Machine-learning estimates, not calculations

estimated r²SCAN+rVV10 predicts that P6/mmm FeSn(20-21) with an Im-3m Mo(100) overlayer has a W_sep of 3.5 J m⁻².
estimated r²SCAN+rVV10 gives Fm-3m Ca(110) on Fd-3m Si(111) (remark: this method failed a lab check: work of separation) a W_sep of 2.6 J m⁻².
estimated r²SCAN+rVV10 predicts that I-42d SiO2(101) with a R-3c NaNO3(0001) overlayer has a W_sep of 1.6 J m⁻².
estimated r²SCAN+rVV10 predicts that W(110) on BaSO4(100) (baryte structure) (remark: this method failed a lab check: a work of adhesion's change between two substrates) has a W_sep of 0.7 J m⁻².
estimated r²SCAN+rVV10 gives P6/mmm ZrB2(0001) with a P4/mmm CoPt(101) overlayer a W_sep of 4.9 J m⁻².
estimated r²SCAN+rVV10 gives P2_12_12_1 GeF2(011) with a Pnnm PtO2(010) overlayer a W_sep of 1.5 J m⁻².
estimated r²SCAN+rVV10 predicts that I-42d CuBS2(101) with an Ia-3 Dy2O3(110) overlayer has a W_sep of 1.3 J m⁻².
estimated r²SCAN+rVV10 predicts that C2/m Nb6C5(021) with a Fm-3m Co2MnSi(110) overlayer has a W_sep of 3.1 J m⁻².